{"compound": "Sr4As2O", "space_group": "I4/mmm", "system": "Tm on Sr's site, in the growth that favours it most", "method": "ML-r²SCAN+rVV10 with HSE06 band edges", "remark": "further charges may be stable", "formation energy with Fermi level in mid gap [eV]": -0.06}
{"compound": "rhombohedral iron indium fluoride FeInF6", "space_group": "R-3", "method": "ML-r²SCAN+U and HSE06", "electronic permittivity": 2.32}
{"compound": "tetragonal C20H20S4Sn", "space_group": "I-4", "method": "ML-r²SCAN and r²SCAN+rVV10", "static dielectric constant": 3.98}
{"compound": "triclinic Cu2InAlTe3S", "space_group": "P1", "system": "(010) face", "method": "ML-DFT (r2SCAN)", "surface energy [J/m2]": 0.37}
{"compound": "Ni3Ru on amorphous SiO2", "method": "ML-DFT (r2SCAN)", "remark": "a learned potential made the glass; this method failed a lab check", "effective work function [eV]": 4.33}
{"compound": "RhO2 on AlN(10-10)", "method": "ML-r²SCAN with HSE06 band edges", "remark": "this method failed a lab check", "electron barrier [eV]": 3.80}
{"compound": "orthorhombic Ti2ON2", "space_group": "Iba2", "system": "(110) face", "method": "ML-DFT (r2SCAN)", "surface energy [J/m2]": 1.12}
{"compound": "La4C7", "space_group": "P21/c", "method": "ML-DFT (r2SCAN)", "electronic permittivity by r2SCAN": 11.1}
{"compound": "melt-quenched amorphous silicon aluminum tantalum calcium oxide (Al/(Si+Al+Ta+Ca) = 0.34, Ta/(Si+Al+Ta+Ca) = 0.17, Ca/(Si+Al+Ta+Ca) = 0.09)", "method": "ML-DFT (r2SCAN)", "remark": "a learned potential made the glass", "formation energy [eV/atom]": -3.03}
{"compound": "TiOBr (2L)", "method": "ML-r²SCAN+rVV10", "remark": "this method failed a lab check", "work of separation [J/m²]": 0.232}
{"compound": "triclinic MgZn2Ge3Se7S", "space_group": "P1", "system": "S self-interstitial (S(i))", "method": "ML-r²SCAN+rVV10 with HSE06 band edges", "remark": "further charges may be stable", "transition level above valence band (+1/0) [eV]": 0.31}
{"compound": "PaHSBr", "space_group": "R3m", "method": "ML-hybrid DFT (HSE06)", "estimated band gap [eV]": 1.87}
{"compound": "monoclinic HoTeO4Br", "space_group": "C2/m", "method": "ML-DFT (r2SCAN)", "static dielectric constant": 10.6}
{"compound": "Ag2MoO4(111) (Fd-3m)/CaMg2Sb2(0001) (P-3m1) interface", "method": "ML-r²SCAN+rVV10 with HSE06 band edges", "valence offset (film less substrate) [eV]": -2.12}
{"compound": "orthorhombic scandium silicide ScSi2", "space_group": "Fddd", "method": "ML-DFT (r2SCAN)", "phonon-limited resistivity at 300 K [μΩ cm]": 15.3}
{"compound": "Zn(0001) on BaF2(111) (fluorite structure)", "method": "ML-r²SCAN+rVV10 with HSE06 band edges", "electron barrier [eV]": 3.26}